Estimated by a model fitted to DFT

With surrogate r2SCAN+rVV10, we obtain for Mo₃Ge(100) (Pm-3n) grown on argon(100) (Fm-3m) (remark: this method failed a lab check: work of separation) a work of separation of 0.24 J/m².
Calculations on tantalum phosphide (001) (I4₁md) grown on BaNbO₃(100) (Pm-3m) with surrogate r2SCAN+rVV10 yield a work of separation of 2.97 J/m².
With surrogate r2SCAN+rVV10, we obtain for R-3m Al4C3(0001) on P-3m1 HfSe2(0001) a work of separation of 0.41 J/m².
With surrogate r2SCAN+rVV10, we obtain for gallium selenide (0001) (P-6m2) grown on CaAgAs(10-10) (P-62m) a work of separation of 0.44 J/m².
With surrogate r2SCAN+rVV10, we obtain for niobium monoxide (100) (Pm-3m) grown on magnesium aluminate (100) (Fd-3m) (remark: this method failed a lab check: work of separation) a work of separation of 2.35 J/m².
With surrogate r2SCAN+rVV10, we obtain for aluminum(111) on a MnP-type iridium monosilicide (011) substrate (remark: this method has passed no lab check, and failed one on pairs that react) a work of separation of 2.6 J/m².
Calculations on V₆Si₅(110) (Ibam) grown on molybdenum disilicide (001) (I4/mmm) with surrogate r2SCAN+rVV10 yield a work of separation of 3.43 J/m².
With surrogate r2SCAN+rVV10, we obtain for P6/mmm LaCu2(10-11) on P6/mmm TaB2(10-11) a work of separation of 2.57 J/m².